Estimates for ideal, clean interfaces

[surrogate r2SCAN+rVV10] Pm-3m SrHg(100) on I4/m Hf5Te4(100): work of interfacial separation = 1 J/m^2
[surrogate r2SCAN+rVV10] Ta2C(0001) deposited on CuMnAs(100): work of interfacial separation = 3.8 J/m^2
[surrogate r2SCAN+rVV10] P-6m2 WN(10-10) on C2/c MgGeO3(110) (remark: this method failed a lab check: work of separation): work of interfacial separation = 0.8 J/m^2
[surrogate r2SCAN+rVV10] NaHoS2(10-14) deposited on SnSb2Te4(0001): work of interfacial separation = 0.3 J/m^2
[surrogate r2SCAN+rVV10] W(110)/Ta3N5(011) (remark: this method failed its lab check): work of separation (WoS) = 2.6 J/m^2
[surrogate r2SCAN+rVV10] ZrGe(001) deposited on ScAlO3(100) (remark: this method failed a lab check: work of separation): work of interfacial separation = 1.4 J/m^2
[surrogate r2SCAN+rVV10] Nb4O5(100) deposited on HfSi(001): work of interfacial separation = 2.9 J/m^2
[surrogate r2SCAN+rVV10] TaN(10-10) (P-62m) deposited on rhombohedral Al2O3(01-12) (remark: this method failed a lab check: work of separation): work of interfacial separation = 1.9 J/m^2
[surrogate r2SCAN+rVV10] Cr(110)/W5Si3(101) (remark: this method has passed no lab check, and failed one on pairs that react): work of separation (WoS) = 4 J/m^2
[surrogate r2SCAN+rVV10] Nb3Si2(100) deposited on Hf2S(10-12): work of interfacial separation = 4.4 J/m^2
[surrogate r2SCAN+rVV10] In(101) deposited on GeS(100) (remark: this method failed a lab check: work of separation): work of interfacial separation = 0.5 J/m^2
[surrogate r2SCAN+rVV10] HfSi(110) deposited on ZnTe(110) (remark: this method failed a lab check: work of separation): work of interfacial separation = 1 J/m^2
[surrogate r2SCAN+rVV10] YCu5(10-10) deposited on SrSn(001): work of interfacial separation = 1.6 J/m^2
[surrogate r2SCAN+rVV10] R-3m As(0001) on C2/c BiVO4(11-1) (remark: this method failed a lab check: work of separation): work of interfacial separation = 0.3 J/m^2
[surrogate r2SCAN+rVV10] Ni2B(101) deposited on Zr5Si3(0001): work of interfacial separation = 4.1 J/m^2
[surrogate r2SCAN+rVV10] I4/mcm Ni2B(101) on P63/mmc V2AlC(0001): work of interfacial separation = 5.4 J/m^2
[surrogate r2SCAN+rVV10] TbTe(100) deposited on LaSn3(100): work of interfacial separation = 0.9 J/m^2
[surrogate r2SCAN+rVV10] Cr3C2(001) deposited on Ba2ZrS4(001) (remark: this method failed a lab check: work of separation): work of interfacial separation = 1.6 J/m^2
[surrogate r2SCAN+rVV10] HfW2(111) deposited on HfB12(111): work of interfacial separation = 8.3 J/m^2
[surrogate r2SCAN+rVV10] R-3c Zr3O(10-11) on P6/mmm LaGa2(10-11): work of interfacial separation = 2.2 J/m^2
[surrogate r2SCAN+rVV10] Cu2SnTe3(101) deposited on Nb3Au(111): work of interfacial separation = 2.9 J/m^2
[surrogate r2SCAN+rVV10] P63/m AcCl3(10-10) on R-3m YOF(01-12): work of interfacial separation = 0.4 J/m^2
[surrogate r2SCAN+rVV10] Ce(001)/IrO2(101) (remark: this method has passed no lab check, and failed one on pairs that react): work of separation (WoS) = 5.7 J/m^2
[surrogate r2SCAN+rVV10] Fm-3m Cu(111) on Pnma YF3(010) (remark: this method failed a lab check: work of separation): work of interfacial separation = 0.4 J/m^2